Approximate values from a learned model for possibly hypothetical materials (not calculations)

We ran ML-r2SCAN+rVV10 and r2SCAN on ordered GaAs0.25P0.75 (space group P-43m) and found that its maximum longitudinal piezoelectric voltage coefficient is 15 mV m/N. We ran ML-r2SCAN+rVV10 and r2SCAN on Ba2ScYS5 (space group Cmc21) and found that its maximum longitudinal piezoelectric voltage coefficient is 55 mV m/N. When Mg3Sb4O6F6 (space group I41cd) is calculated with ML-r2SCAN+U and HSE06, the maximum longitudinal piezoelectric voltage coefficient is 48 mV m/N. When CdBeSe2 (space group P-4m2) is calculated with ML-r2SCAN+rVV10 and r2SCAN, the maximum longitudinal piezoelectric voltage coefficient is 19 mV m/N. When Cd2SeO (space group I-42d) is calculated with ML-r2SCAN+rVV10 and r2SCAN, the maximum longitudinal piezoelectric voltage coefficient is 104 mV m/N. We ran ML-r2SCAN+rVV10 and r2SCAN on B3AsP2 (space group Cc) and found that its maximum longitudinal piezoelectric voltage coefficient is 8 mV m/N. When ordered CuSiTe1.5S0.5 (space group C2) is calculated with ML-r2SCAN+rVV10 and r2SCAN, the maximum longitudinal piezoelectric voltage coefficient is 24 mV m/N. When Cu5Co13O24 (space group Cm) is calculated with ML-r2SCAN+U and HSE06, the maximum longitudinal piezoelectric voltage coefficient is 8 mV m/N. We ran ML-r²SCAN on Sr4LuO(LaO3)3 (space group Cm) and found that its maximum longitudinal piezoelectric voltage coefficient is 19 mV m/N. We ran ML-r²SCAN on Ba2K2TeSeF2 (space group P4mm) and found that its maximum longitudinal piezoelectric voltage coefficient is 26 mV m/N. We ran ML-r2SCAN+rVV10 and r2SCAN on BaAu2SiSeS3 (space group P1) and found that its maximum longitudinal piezoelectric voltage coefficient is 92 mV m/N. We ran ML-r2SCAN+rVV10 and r2SCAN on Sr4As2Se (space group I-42d) and found that its maximum longitudinal piezoelectric voltage coefficient is 47 mV m/N. We ran ML-r²SCAN on Mg3SiPN5 (space group Pna21) and found that its maximum longitudinal piezoelectric voltage coefficient is 87 mV m/N. We ran ML-r²SCAN on Y15Sc3Al9Bi5O48 (space group I-43m) and found that its maximum longitudinal piezoelectric voltage coefficient is 20 mV m/N. We ran ML-r2SCAN+rVV10 and r2SCAN on Cu2Al2Te3O (space group C2) and found that its maximum longitudinal piezoelectric voltage coefficient is 33 mV m/N. We ran ML-r2SCAN+U and HSE06 on Be2FeTaO6 (space group R3) and found that its maximum longitudinal piezoelectric voltage coefficient is 30 mV m/N.